Machine-learning estimates, not calculations

surrogate r2SCAN+rVV10 gives CdCN₂(01-12) (R-3m) on top of Ag₄SiO₄(111) (P4₂/n) an interfacial work of separation of 0.85 J/m^2.
surrogate r2SCAN+rVV10 gives PbClF(001) (P4/nmm) on top of Cu₂S(101) (P4₃2₁2) an interfacial work of separation of 0.37 J/m^2.
surrogate r2SCAN+rVV10 predicts that Cu₂CdSnTe₄(101) (I-42m) on top of Ba₂PbO₄(110) (I4/mmm) has an interfacial work of separation of 1.18 J/m^2.
surrogate r2SCAN+rVV10 predicts that Pb(100) (Fm-3m) on top of ZrPtGe(100) (Pnma) has an interfacial work of separation of 2.21 J/m^2.
surrogate r2SCAN+rVV10 predicts that La₂SiO₅(−101) with a Pb(111) overlayer (remark: this method failed a lab check: a work of adhesion's change between two substrates) has an interfacial work of separation of 0.48 J/m^2.
surrogate r2SCAN+rVV10 predicts that Hf₅Ge₃(10-10) (P6₃/mcm) on top of K(100) (Im-3m) has an interfacial work of separation of 0.92 J/m^2.
surrogate r2SCAN+rVV10 gives Ti₆Ge₅(010) (Ibam) on top of YbHg(100) (Pm-3m) an interfacial work of separation of 2.33 J/m^2.
surrogate r2SCAN+rVV10 predicts that Cs(110) (Im-3m) on top of Fe₂O₃(01-12) (R-3c) (remark: this method failed a lab check: work of separation) has an interfacial work of separation of 0.99 J/m^2.
surrogate r2SCAN+rVV10 predicts that YRh₂(111) (Fd-3m) on top of Nb₃B₂(111) (P4/mbm) has an interfacial work of separation of 3.93 J/m^2.
surrogate r2SCAN+rVV10 gives Co(110) (Fm-3m) on top of ZnSnF₆(01-12) (R-3) (remark: this method failed a lab check: work of separation) an interfacial work of separation of 0.63 J/m^2.
surrogate r2SCAN+rVV10 predicts that TaSi₂(10-10) (P6₄22) on top of NbGe₂(10-10) (P6₂22) has an interfacial work of separation of 4 J/m^2.
surrogate r2SCAN+rVV10 predicts that Ta-ended Ta₂N(10−11) with a Be(0001) overlayer (remark: this method has passed no lab check, and failed one on pairs that react) has an interfacial work of separation of 3.95 J/m^2.
surrogate r2SCAN+rVV10 predicts that Pd₂B(010) (Pnnm) on top of Bi(01-15) (R-3m) has an interfacial work of separation of 1.4 J/m^2.
surrogate r2SCAN+rVV10 gives BN(0001) (P6₃/mmc) on top of MgI₂(0001) (P-3m1) an interfacial work of separation of 0.27 J/m^2.
surrogate r2SCAN+rVV10 gives PtTe₂(0001) (P-3m1) on top of MgAl₂C₂(0001) (P-3m1) (remark: this method failed a lab check: work of separation) an interfacial work of separation of 0.69 J/m^2.
surrogate r2SCAN+rVV10 gives SrAgP(10-10) (P6₃/mmc) on top of RbErS₂(10-14) (R-3m) an interfacial work of separation of 0.68 J/m^2.
surrogate r2SCAN+rVV10 gives V₂C(111) with an Al(001) overlayer (remark: this method has passed no lab check, and failed one on pairs that react) an interfacial work of separation of 3.37 J/m^2.
surrogate r2SCAN+rVV10 gives ThGe(100) (Fm-3m) on top of PbS(110) (Fm-3m) (remark: this method failed a lab check: work of separation) an interfacial work of separation of 1 J/m^2.
surrogate r2SCAN+rVV10 predicts that ZnGa₂O₄(100) (Fd-3m) on top of CsBr(110) (Pm-3m) has an interfacial work of separation of 0.67 J/m^2.
surrogate r2SCAN+rVV10 gives Fe(111) (Im-3m) on top of MgPd(111) (Pm-3m) an interfacial work of separation of 2.6 J/m^2.
surrogate r2SCAN+rVV10 predicts that W(110) on MoN(0001) (δ-MoN structure) (remark: this method has passed no lab check, and failed one on pairs that react) has an interfacial work of separation of 4.92 J/m^2.
surrogate r2SCAN+rVV10 predicts that TiSe₂(0001) (P-3m1) on top of IrSi(010) (Pnma) has an interfacial work of separation of 1.27 J/m^2.
surrogate r2SCAN+rVV10 gives I4mm BaSrTi2O6(100) [perovskite (110)] on I-42m Cu2WS4(001) an interfacial work of separation of 0.34 J/m^2.
surrogate r2SCAN+rVV10 gives SrP(10-10) (P-62m) on top of TiCoSb(110) (F-43m) an interfacial work of separation of 1.73 J/m^2.
surrogate r2SCAN+rVV10 predicts that Pnma Sr2Sn(001) on P4/nmm PbClF(001) has an interfacial work of separation of 0.71 J/m^2.
surrogate r2SCAN+rVV10 predicts that K(100) (Im-3m) on top of Bi₂Se₃(0001) (R-3m) (remark: this method failed a lab check: work of separation) has an interfacial work of separation of 0.79 J/m^2.
surrogate r2SCAN+rVV10 predicts that PaN(100) (Fm-3m) on top of TaC(100) (Fm-3m) has an interfacial work of separation of 2.11 J/m^2.
surrogate r2SCAN+rVV10 gives Fm-3m Ir2P(110) on I-42m Ag2ZnSnS4(001) (remark: this method failed a lab check: work of separation) an interfacial work of separation of 1.6 J/m^2.
surrogate r2SCAN+rVV10 gives C2/c Ta2O5(100) on R-3m CsICl2(01-12) an interfacial work of separation of 0.34 J/m^2.
surrogate r2SCAN+rVV10 gives Tm(10-10) (P6₃/mmc) on top of SrNbO₃(010) (Pnma) an interfacial work of separation of 2.85 J/m^2.
surrogate r2SCAN+rVV10 predicts that R3m NiS(10-11) on Fm-3m PrN(100) (remark: this method failed a lab check: work of separation) has an interfacial work of separation of 1.31 J/m^2.
surrogate r2SCAN+rVV10 gives Y₅Ge₃(0001) (P6₃/mcm) on top of V(110) (Im-3m) an interfacial work of separation of 2.96 J/m^2.